Learned estimates of DFT results for known or invented materials (not simulated directly)

compound	symmetry	functional	maximum phonon gap width Δω_max [cm-1]
cubic TiRuSb	F-43m	ML-r²SCAN	10
rhombohedral Sr4Sn3TiN8	R-3m	ML-r²SCAN	0
monoclinic Ti9N	C2/m	ML-r²SCAN	143
BiInB2S6	C2/c	ML-r²SCAN+rVV10	174
triclinic CaBiO(PO4)	P-1	ML-r²SCAN	237
monoclinic C2H8CdO6P2	C2/c	ML-r²SCAN+rVV10	1418
tetragonal Cr3N2	I4/mmm	ML-r²SCAN	90
monoclinic Zn2Sn2SbAs3	C2	ML-r²SCAN	1
rhombohedral KYbS2	R-3m	ML-r²SCAN+rVV10	23
monoclinic Cs2NpSe3	C2/m	ML-r²SCAN+rVV10	9
monoclinic Ba2Be2HfO6	C2/m	ML-r²SCAN	102
orthorhombic Ba4PdSn2O10	Cmce	ML-r²SCAN	26
Na2Ni3F8	C2/m	ML-r²SCAN+U	0
triclinic KZnSnCl2F3	P-1	ML-r²SCAN	37
monoclinic SrScAlTiO6	P21/c	ML-r²SCAN	22
orthorhombic Al7CuAuS8	Pnn2	ML-r²SCAN+rVV10	27
monoclinic Bi2S3 (bismuth sulfide)	C2/m	ML-r²SCAN+rVV10	2
orthorhombic BaMgAgHgI2	Cmc21	ML-r²SCAN+rVV10	28
triclinic BaAg2SnTe3S	P-1	ML-r²SCAN+rVV10	99
monoclinic AlNaSnS4	Cm	ML-r²SCAN	35
monoclinic SnTe2S6	C2/m	ML-r²SCAN+rVV10	1
Ti2Mg5	P4/mbm	ML-r²SCAN	0
monoclinic AsOF3 (arsenic oxytrifluoride)	Pc	ML-r²SCAN+rVV10	135
triclinic Gd2Mg3Sc3Ag3Pd6	P1	ML-r²SCAN	14
β-K2SO4-type thallium selenate	-	ML-r²SCAN	381
rhombohedral Sr3NiPtO6	R-3c	ML-r²SCAN	52
trigonal SrBr2 (strontium bromide)	P-3m1	ML-r²SCAN+rVV10	13
orthorhombic Sc2CuInS5	Pnma	ML-r²SCAN	0
cubic ScCo3N	Pm-3m	ML-r²SCAN	172
hexagonal CsZnP	P63mc	ML-r²SCAN+rVV10	57
orthorhombic YRhO3	Pnma	ML-r²SCAN	8
orthorhombic Rb3OsO2	Pnma	ML-r²SCAN	436